- NbB3 [C2/m]: ML-r2SCAN percentage of solar radiation absorbed by an opaque slab 39 %
- Ra$_{4}$O$_{3}$F$_{2}$ [C2/m]: ML-r2SCAN+SOC spin-splitting coefficient α$_{VB}$ 0.000 eV Å
- Ca2Ga18Si3Ru4Au4 [I4mm]: ML-r2SCAN CIE 1976 lightness 79
- AuIrO$_{4}$ [R$\bar{3}$m]: ML-r2SCAN+rVV10 E(lowest non-FM order) − E(FM) -2 meV per magnetic atom
- Ti$_{3}$Cu$_{2}$MoB$_{4}$ [Amm2]: ML-r2SCAN elastic modulus c$_{12}$ 140 GPa
- ZrSn(AsO$_{4}$)$_{2}$ [C2/m]: ML-r2SCAN elastic modulus c$_{13}$ 33 GPa
- Rb$_{2}$Se$_{5}$ [C2/m]: ML-r2SCAN+rVV10 VB1–VB2 splitting 0.69 eV
- UNiIn$_{5}$ [P4/mmm]: ML-r2SCAN net spin moment 0.00 μB/atom
- CsKLiH5C6O7 [P1]: ML-r2SCAN+rVV10 shifted to the HSE06 gap ideal solar cell efficiency for a 0.5 μm thick absorber with direct absorption only 0 %
- SrMg$_{4}$Se$_{5}$ [I4/mmm]: ML-r2SCAN shifted to the HSE06 gap+SOC direct absorption onset at α = 1 μm⁻¹ 2.8 eV
- Ti$_{3}$Nb$_{3}$V$_{8}$Ir$_{4}$ [P$\bar{3}$m1]: ML-r2SCAN percentage of solar radiation absorbed by an opaque slab 35 %
- IrSeF [P2$_{1}$]: ML-r2SCAN+rVV10 crystallographic density D$_{x}$ 10 g/cm3
- Ba$_{6}$Zr$_{2}$Zn$_{9}$In$_{12}$Pd$_{6}$C$_{3}$ [Amm2]: ML-r2SCAN square root of the mean-square Fermi velocity 3.9 ×10⁵ m/s
- Zn$_{2}$AgBiRu$_{4}$ [R3m]: ML-r2SCAN bulk resistivity times mean free path along the axis where the product is largest 47 ×10⁻¹⁶ Ω m²
- Dy$_{2}$Y$_{3}$Ga$_{16}$CoCu$_{3}$ [P4/mmm]: ML-r2SCAN elastic anisotropy (universal index) 0.12
- SrGeS2 [P1]: ML-r2SCAN+rVV10 shifted to the HSE06 gap direct absorption onset at α = 10 μm⁻¹ 2.3 eV